{"compound": "LiMgMn4As4", "space_group": "I-4", "method": "ML-DFT-PBEsol", "bulk modulus [GPa]": 70}
{"compound": "cubic Co₂TlTe₄ (cobalt thallium telluride)", "space_group": "Fd3̄m, cubic", "method": "ML-DFT-r2SCAN", "bulk modulus [GPa]": 64}
{"compound": "monoclinic intermetallic FeCo₄Ir₈", "space_group": "C2/m, monoclinic", "method": "ML-DFT-r2SCAN", "bulk modulus [GPa]": 284}
{"compound": "triclinic C₁₁H₁₄N₂O₃", "space_group": "P1, triclinic", "method": "ML-r2SCAN+rVV10", "bulk modulus [GPa]": 13.7}